Machine-learning estimates for known or invented materials (not simulated directly).

compound & space group & system & theory & remark & result \\
\hline
K$_{3}$Sb$_{3}$TeO$_{12}$ & I4$_{1}$/a, no. 88 & - & ML-r2SCAN & - & electronic permittivity 3.24 \\
InSnSe3 & P-1 & - & ML-r2SCAN+rVV10 & - & energy of formation -0.50 eV per atom \\
magnesium zirconium trioxide & R$\bar{3}$, no. 148 & - & ML-r2SCAN & - & mean linear thermal expansion at 300 K 8.2 ppm/K \\
non-crystalline indium-silicon-arsenic-selenium (8 at.% In, 15 at.% Si, 7 at.% As and 70 at.% Se) & - & - & ML-r2SCAN with HSE06's shift & a learned potential made the glass; this method failed a lab check & predicted Tauc gap 1.77 eV \\
PbClF(001) on a Sr$_{4}$P$_{2}$O(101) substrate & - & - & ML-r2SCAN+rVV10 with HSE06 band edges & - & valence offset (film less substrate) -3.32 eV \\
RbBiS$_{2}$ (01$\bar{1}$5) surface & R$\bar{3}$m, no. 166 & from the bulk band edges & ML-r2SCAN+rVV10 & - & ionization potential 4.54 eV \\
Ca$_{3}$Mg$_{3}$V$_{9}$Cu$_{5}$O$_{35}$ (001) surface & P4/mmm, no. 123 & from the bulk band edges & ML-r2SCAN+U & - & ionization potential 7.14 eV \\
PbZrO$_{3}$(001) on an AlP(110) substrate & - & - & ML-r2SCAN+rVV10 with HSE06 band edges & - & valence offset (film less substrate) -1.70 eV \\
Bi$_{4}$SiTe$_{7}$ (0001) surface & P$\bar{3}$m1, no. 164 & - & ML-r2SCAN+rVV10 & - & ionization potential 5.27 eV \\
Ru(0001) on CuAlO2(01−12) (delafossite structure) & - & - & ML-r2SCAN+rVV10 with HSE06 band edges & - & electron barrier 1.85 eV \\
Ca$_{2}$Mg$_{2}$Pb$_{3}$TiO$_{12}$ (100) surface & C2, no. 5 & - & ML-r2SCAN & - & ionization potential 5.79 eV \\
Ba$_{2}$CaF$_{6}$ (11$\bar{2}$0) surface & P$\bar{3}$m1, no. 164 & - & ML-r2SCAN+rVV10 & - & surface energy 0.64 J/m² \\
Si(111) covered by NbGa$_{3}$ & - & - & ML-r2SCAN & - & interface energy 1.12 J/m² \\
KRb4NaGa2As4 & P-1 & - & ML-r2SCAN+rVV10 & - & hole mass 2.80 m_e \\
Ti$_{2}$Cr (103) surface & I4/mmm, no. 139 & - & ML-r2SCAN & - & surface energy 1.97 J/m² \\
BaB$_{4}$Se$_{7}$ (010) surface & Pmn2$_{1}$, no. 31 & - & ML-r2SCAN+rVV10 & - & surface energy 0.53 J/m² \\
CsLuV$_{2}$Sb$_{2}$ & P6$_{3}$/mmc, no. 194 & - & ML-PBEsol & - & shear modulus 21.3 GPa \\
monolayer phosphorene on VS2 & - & - & ML-r2SCAN+rVV10 & - & unrelaxed work of separation 0.33 J/m² \\
Ba(FeF4)2 & Pm & - & ML-r2SCAN & - & static permittivity 10.4 \\
Sr$_{3}$DyNbTeO$_{10}$ & Cm, no. 8 & Te diffusing interstitially, ion charge: 3, path: the easiest & ML-HSE06 on a learned potential's paths & - & migration barrier 0.75 eV \\
Y2In12Sn3Rh15 & P3m1 & - & ML-r2SCAN & - & plasma frequency 3.38 eV \\
Ba2SrGe12O27 & C2 & K on Ba's site & ML-r2SCAN+rVV10 with HSE06 band edges & further charges may be stable & transition level above valence band (0/-1) 1.51 eV \\
Zr$_{5}$Cu$_{3}$ (106) surface & P4/mmm, no. 123 & - & ML-RPBE & - & adsorption energy of Cl by RPBE -2.65 eV \\
crystalline Ta3SnC4 on amorphous SiO2 & - & - & ML-r2SCAN & a learned potential made the glass; this method failed a lab check & effective work function 4.16 eV \\